Surrogate-model predictions for real and hypothetical materials (not simulated directly):

Al2 As3 B1 (space group No. 9), arsenic monovacancy / ML-HSE06 (remark: further charges may be stable) / (−1/0) thermodynamic transition level above the valence band edge 1.11 eV
Au1 Si3 Sr2 (space group No. 191), neutral strontium monovacancy, under strontium-rich conditions / ML-r²SCAN / defect formation energy 3.54 eV
NaTi2N3 (space group P-1), (01-2) surface / ML-r²SCAN / VBM depth below vacuum 4.37 eV
cubic perovskite CsSrF3 / ML-HSE06 / optical dielectric constant 2.10
Fe1 Ir3 Sm2 (space group No. 166) / ML-r²SCAN (remark: 4f levels left out) / estimated electronic band gap 0.00 eV
monolayer MoSe2 on Ta2Se / ML-r2SCAN+rVV10 with HSE06 band edges (remark: this method failed a lab check) / φ_Bn 0.29 eV
a-Al0.59Si0.41OxNy (N/(N+O) = 0.17) / ML-r²SCAN (remark: a learned potential made the glass) / formation energy -2.66 eV per atom
(10-2) H4 Ni1 O8 Pa2 surface (space group No. 5) / ML-r2SCAN+rVV10 / VBM depth below vacuum 5.62 eV
As3 Ce2 Li1 (space group No. 182) / ML-HSE06 / estimated electronic band gap 0.93 eV
cubic KZnF3(110)/cubic GaAs(111)B interface / ML-r2SCAN+rVV10 (remark: this method failed a lab check) / work of separation 0.64 J/m²
amorphous La57Si43 oxide / ML-r²SCAN (remark: a learned potential made the glass) / estimated E_g (with band tails) 4.47 eV
Al3 Li5 Se8 (space group No. 166) / ML-r2SCAN+rVV10 / bulk elastic modulus 53 GPa
Al0.0625Ga0.9375As0.5625Sb0.4375–In0.25Ga0.75As heterointerface, (001) orientation, at the in-plane lattice constant of AlSb / ML-HSE06 with spin–orbit coupling (remark: this method failed a lab check) / VBM of Al0.0625Ga0.9375As0.5625Sb0.4375 relative to In0.25Ga0.75As 0.16 eV
(210) Co2Si-type Pd2Sn surface / ML-RPBE / ΔE_O (RPBE) 1.38 eV
Bi1 N1 Se2 Th1 (space group No. 129) / ML-r2SCAN+rVV10 / elastic shear modulus 28.9 GPa
(001) As1 Ni2 O5 surface (space group No. 62) / ML-r²SCAN / work function 6.52 eV
orthorhombic FeSe2(010)/cubic La2Hf2O7(110) interface / ML-r2SCAN+rVV10 (remark: this method failed a lab check) / work of separation 0.56 J/m²
(21-30) Ca1 In5 surface (space group No. 191) / ML-r2SCAN+rVV10 / work function 3.85 eV
Ca1 Ni2 Pb1 (space group No. 225) / ML-r2SCAN, quasi-harmonic to first order / r²SCAN orientation-averaged coefficient of linear thermal expansion at 300 K 23.9 ppm/K
Mn1 O4 Sr2 (space group No. 142), strontium vacancy migration, ion charge: 2, path: the easiest / ML-r2SCAN+U on a learned potential's paths / migration barrier E_m 2.19 eV
1L-WSi2N4 contacted by Ru(10-10) / ML-r2SCAN+rVV10 with HSE06 band edges (remark: this method failed a lab check) / φ_Bn 0.64 eV
amorphous Si77Ge23 oxynitride with 18% N / ML-r2SCAN with HSE06's shift (remark: a learned potential made the glass; this method failed a lab check) / estimated Tauc gap energy E_T 4.93 eV
Pm-3n W(110) on P63mc MgTe(10-10) / ML-r2SCAN+rVV10 with HSE06 band edges (remark: this method failed a lab check) / φ_Bn 1.53 eV
F1 H1 O2 Zn2 (space group No. 166) / ML-HSE06+D3 / estimated electronic band gap 4.00 eV
KYZnSe3 (space group Cmcm) / ML-r2SCAN+rVV10 / hole effective mass m_h* 0.69 mₑ
amorphous Ge32As17Se36Te15 / ML-r2SCAN+rVV10 (remark: a learned potential made the glass) / mass density 4.74 g/cm^3
Ba3 Ca1 Ge2 O6 (space group No. 164) / ML-r²SCAN / estimated electronic band gap 2.41 eV
Al3 As1 Ge5 O16 (space group No. 194) / ML-r²SCAN / hole effective mass m_h* 4.3 mₑ
amorphous Ta41Zr36La23 oxide / ML-r2SCAN+rVV10 (remark: a learned potential made the glass) / formation energy -3.46 eV per atom
diamond(110) with an Y overlayer / ML-r2SCAN with HSE06 band edges (remark: this method failed a lab check) / φ_Bn 4.22 eV
Cu1 Ge3 P3 (space group No. 55) / ML-r²SCAN / bulk elastic modulus 60 GPa
Br2 Pd2 Se1 (space group No. 141) / ML-HSE06+D3 / ΔE_f -0.38 eV per atom